Estimated by a model fitted to DFT

Compound & Functional & Remark & Result \\
\hline
Ni2B (110) grown on tetragonal HfO2 (100) & surrogate r2SCAN+rVV10 & this method failed a lab check: work of separation & ideal work of separation (W_sep) 2 J/m² \\
Rb2TeCl6 (100) grown on K2PdCl4 (001) & surrogate r2SCAN+rVV10 & - & ideal work of separation (W_sep) 0.5 J/m² \\
P63/mmc Ta4AlC3(0001) on P6/mmm LaZn5(0001) & surrogate r2SCAN+rVV10 & - & ideal work of separation (W_sep) 4 J/m² \\
P42/nmc ZrO2(101) on P-3m1 La2O2Se(0001) & surrogate r2SCAN+rVV10 & - & ideal work of separation (W_sep) 1.5 J/m² \\
Cr (100) grown on ZrCoBi (100) & surrogate r2SCAN+rVV10 & this method failed a lab check: work of separation & ideal work of separation (W_sep) 2.3 J/m² \\
ZrRu (100) grown on YGa2 (0001) & surrogate r2SCAN+rVV10 & - & ideal work of separation (W_sep) 3.8 J/m² \\
Pd(111) on Si-ended RuSi(111) (caesium chloride structure) & surrogate r2SCAN+rVV10 & this method has passed no lab check, and failed one on pairs that react & separation work 4.3 J/m² \\
RuSi (110) grown on Na2Se (110) & surrogate r2SCAN+rVV10 & - & ideal work of separation (W_sep) 1.1 J/m² \\
F-43m AlSb(110) on Pnma GeS(001) & surrogate r2SCAN+rVV10 & - & ideal work of separation (W_sep) 0.4 J/m² \\
Y3TaO7 (100) grown on Sc4C3 (110) & surrogate r2SCAN+rVV10 & - & ideal work of separation (W_sep) 2.8 J/m² \\
Mo2C (101) grown on Ir (111) & surrogate r2SCAN+rVV10 & - & ideal work of separation (W_sep) 4.7 J/m² \\
P6/mmm YCu5(0001) on P-3m1 Er2O2Se(0001) & surrogate r2SCAN+rVV10 & this method failed a lab check: work of separation & ideal work of separation (W_sep) 1.6 J/m² \\
I4/mcm CuAl2(110) on Fm-3m Ir(111) & surrogate r2SCAN+rVV10 & - & ideal work of separation (W_sep) 5 J/m² \\
B-terminated Ta2B (001)/Ir (111) interface & surrogate r2SCAN+rVV10 & this method has passed no lab check, and failed one on pairs that react & separation work 5.2 J/m² \\
AgScSe2 (10-10) grown on TlErS2 (0001) & surrogate r2SCAN+rVV10 & - & ideal work of separation (W_sep) 0.4 J/m² \\
YAg (110) grown on NdZn (111) & surrogate r2SCAN+rVV10 & - & ideal work of separation (W_sep) 2.1 J/m² \\
Fm-3m Ca(111) on Cmcm LaRh(010) & surrogate r2SCAN+rVV10 & - & ideal work of separation (W_sep) 1.1 J/m² \\
LaRh (001) grown on IrO2 (100) & surrogate r2SCAN+rVV10 & - & ideal work of separation (W_sep) 3.5 J/m² \\
SrTl (100) grown on LaYO3 (100) & surrogate r2SCAN+rVV10 & this method failed a lab check: work of separation & ideal work of separation (W_sep) 0.9 J/m² \\
P4/nmm HfSiS(001) on Pm-3m PrCd(110) & surrogate r2SCAN+rVV10 & - & ideal work of separation (W_sep) 1.2 J/m² \\
BiTi8O7 (010) grown on Pt2Si3 (10-10) & surrogate r2SCAN+rVV10 & - & ideal work of separation (W_sep) 1.7 J/m² \\
TiB (001) grown on LuPd (100) & surrogate r2SCAN+rVV10 & - & ideal work of separation (W_sep) 3.8 J/m² \\
R-3m BaSiF6(11-20) on F-43m AlAs(110) & surrogate r2SCAN+rVV10 & - & ideal work of separation (W_sep) 0.3 J/m² \\
FeAl6 (001) grown on CrN (100) & surrogate r2SCAN+rVV10 & this method failed a lab check: work of separation & ideal work of separation (W_sep) 1.6 J/m² \\
Mg2NF (001) grown on MgF2 (100) & surrogate r2SCAN+rVV10 & - & ideal work of separation (W_sep) 0.9 J/m² \\
P4132 Nb3Al2C(100) on Cmcm CaSO4(010) & surrogate r2SCAN+rVV10 & this method failed a lab check: work of separation & ideal work of separation (W_sep) 1.1 J/m² \\
Pd2Si (10-10) grown on 6H SiC (0001)A & surrogate r2SCAN+rVV10 & this method failed a lab check: work of separation & ideal work of separation (W_sep) 3.2 J/m² \\
Ti2N (110) grown on hexagonal GaN (10-10) & surrogate r2SCAN+rVV10 & this method failed a lab check: work of separation & ideal work of separation (W_sep) 3 J/m² \\
Fm-3m HgPo(100) on Fm-3m InTe(111) & surrogate r2SCAN+rVV10 & - & ideal work of separation (W_sep) 0.9 J/m² \\
C2/m Ni3Sn4(001) on I-4m2 KGa3(112) & surrogate r2SCAN+rVV10 & this method failed a lab check: work of separation & ideal work of separation (W_sep) 1.5 J/m² \\
Ca2SnO4 (010) grown on BaNiO3 (10-10) & surrogate r2SCAN+rVV10 & - & ideal work of separation (W_sep) 1.7 J/m² \\
Al3Sc(111) on ReO3(110) (rhenium trioxide structure) & surrogate r2SCAN+rVV10 & this method has passed no lab check, and failed one on pairs that react & separation work 2 J/m² \\